Estimates for ideal, clean interfaces

{"compound": "film of orthorhombic VB (010) on cuprite Cu₂O (110)", "method": "estimated r²SCAN+rVV10", "remark": "this method failed a lab check: work of separation", "work per unit area to separate the interface into two free surfaces [J/m^2]": 3.8}
{"compound": "film of face-centered cubic Pd (111) on hexagonal AlN (10-10)", "method": "estimated r²SCAN+rVV10", "remark": "this method failed a lab check: work of separation", "work per unit area to separate the interface into two free surfaces [J/m^2]": 2.6}
{"compound": "film of cubic YSe (100) on orthorhombic YGe₃ (001)", "method": "estimated r²SCAN+rVV10", "work per unit area to separate the interface into two free surfaces [J/m^2]": 1.6}
{"compound": "Pm-3m NbIr3(100) on Pnma FeB(210)", "method": "estimated r²SCAN+rVV10", "work per unit area to separate the interface into two free surfaces [J/m^2]": 5.4}